Estimates for ideal, clean interfaces

Compound  Functional  Separation work [J/m²]
Pm-3m TbZn(100) on Fm-3m Cu(111)  ML-estimated r2SCAN+rVV10  3.01
Fd-3m SrPd2(111) on I4/m Nb5Te4(110)  ML-estimated r2SCAN+rVV10  1.3